Values estimated by a neural network for possibly hypothetical materials (not first-principles results)

Within ML-r2SCAN+rVV10, GdAgSe2 (Pnnm, #58) is found to have an E_f of -1.40 eV atom⁻¹. Within an ML model of a dielectric-dependent hybrid + SOC, the KNbO3–Na0.5K0.5SbO3 heterointerface, pseudomorphic on Ba0.5Ca0.5Hf0.75Ge0.25O3(001) (remark: this method failed a lab check) is found to have a conduction band offset ΔE_c (positive if lower in the first layer) of -1.30 eV. Within ML-HSE06, iron replacing tantalum in Ag7TaS6 (Pc, #7) (remark: further charges may be stable) is found to have a (1+/0) charge transition level above the VBM of 0.01 eV. Within ML-r2SCAN with hybrid band edges, a film of a-Hf0.6Ta0.4O1.34N0.57 on 4H-SiC (remark: a learned potential made the glass; this method failed a lab check) is found to have a conduction band offset (barrier for electrons) of -0.18 eV. F on O's site in HfSiO4 (I41/amd) was studied in ML-r2SCAN (remark: further charges may be stable), where its (1+/0) charge transition level above the VBM equals 5.56 eV. Within ML-r2SCAN+rVV10, a (210)-oriented surface of BaScW2 (Fm-3m, #225) is found to have a surface energy γ of 0.54 J m⁻². Within ML-r2SCAN, a (110)-oriented surface of Ba3MoN4 (C2/c, #15) is found to have a surface energy γ of 0.64 J m⁻². A vacancy on the oxygen sublattice in MgZr2O5 (Cmcm, #63) was studied in ML-HSE06 (remark: further charges may be stable), where its (0/1−) charge transition level above the VBM equals 5.49 eV. BeTe(001) with a MnSi overlayer was studied in ML-r2SCAN with HSE06 band edges (remark: this method failed a lab check), where its electron Schottky barrier equals 1.97 eV. Bromine replacing sulfur in TiS3 (P2_1/m, #11) was studied in ML-r2SCAN+rVV10 with HSE06 band edges (remark: further charges may be stable), where its (1+/0) charge transition level above the VBM equals 0.98 eV. Within ML-PBEsol, Ir2WGe (Fm-3m, #225) is found to have a modulus of elasticity in shear of 64 GPa. Within ML-r2SCAN with HSE06 band edges, a vacancy on the tellurium sublattice in Na2Zn2TeO6 (C222_1, #20) (in the growth environment that most promotes this defect) (remark: further charges may be stable) is found to have a formation energy with the Fermi level at midgap of 7.77 eV. Ru at infinite dilution in Co (Im-3m, #229) was studied in ML-r2SCAN, where its solution energy relative to the elemental solute equals 0.73 eV. Within ML-r2SCAN, the (110) surface of LiScZn6 (Fm-3m) is found to have a work function φ of 3.96 eV. trigonal Si3N4(10-10) with a Ta3N5(110) overlayer was studied in ML-r2SCAN+rVV10 (remark: this method failed a lab check), where its interfacial work of separation equals 2.47 J m⁻². Ra3TcI7 (P6_3/mmc, #194) was studied in ML-r2SCAN, where its hole effective mass m_p* equals 4.9 m₀. Within ML-r2SCAN with HSE06's shift, Ga–Ge–Sb–S glass (15 at.% Ga, 24 at.% Ge, 28 at.% Sb and 33 at.% S) (remark: a learned potential made the glass; this method failed a lab check) is found to have a predicted Tauc-plot optical bandgap of 0.53 eV. Within ML-r2SCAN, a (110)-oriented surface of Mg2Pd6Be (Fm-3m, #225) is found to have a work function φ of 4.44 eV. Within ML-HSE06, CaMgAsBr (P2, #3) is found to have a predicted bandgap of 2.60 eV. Within ML-HSE06 + SOC, the Ga0.9375In0.0625Sb–InSb0.25As0.75 heterointerface, pseudomorphic on In0.875Ga0.125As(001) (remark: this method failed a lab check) is found to have a conduction band offset ΔE_c (positive if lower in the first layer) of -0.84 eV. Ba2Zn2GeO3 (P2_1/m, #11) was studied in ML-r2SCAN, where its bulk elastic modulus equals 64 GPa. A neutral vacancy on the barium sublattice in Ba3Mg2 (P4/mmm, #123) (Ba-rich growth conditions) was studied in ML-r2SCAN, where its energy of formation equals 1.02 eV. Within ML-r2SCAN, Hf4InSnC2 (P-6m2, #187) is found to have a modulus of elasticity in shear of 101 GPa. Within ML-r2SCAN, Al–Ba–Co glass (82 at.% Al, 12 at.% Ba and 6 at.% Co) (remark: a learned potential made the glass) is found to have a mass density ρ_m of 3.53 g/cm3. Within ML-r2SCAN, CaBeHf2N4 (Pmn2_1, #31) is found to have a high-frequency dielectric constant ε_∞ (r2SCAN) of 6.42. Within ML-r2SCAN with HSE06 band edges, a vacancy on the oxygen sublattice in Ba2MgC6O6N6 (R-3, #148) (remark: further charges may be stable) is found to have a (0/1−) charge transition level above the VBM of 5.20 eV. RuSiO4 (P3m1, #156) was studied in ML-r2SCAN+U, where its modulus of elasticity in shear equals 68 GPa. Within ML-r2SCAN+rVV10 with HSE06 band edges, nitrogen replacing sulfur in LiSiS2 (P2/c, #13) (in the growth environment that most promotes this defect) (remark: further charges may be stable) is found to have a formation energy with the Fermi level at midgap of 1.69 eV. Pt3Sn(111) deposited on Al2SiO5(101) (andalusite type) was studied in ML-r2SCAN+rVV10 (remark: this method failed a lab check), where its interfacial work of separation equals 0.76 J m⁻². Within ML-r2SCAN, Ca10Zr4Tl2As2N7 (Fmm2) is found to have a predicted bandgap of 0.00 eV. Within ML-r2SCAN, CdS(10-10) with a ScAs overlayer is found to have an energy per unit interface area of -0.35 J m⁻². Within ML-r2SCAN+rVV10 with HSE06 band edges, TeO2(101) with an YTaO4(11-1) overlayer is found to have a valence band offset ΔE_v (positive if lower in the substrate) of -0.70 eV.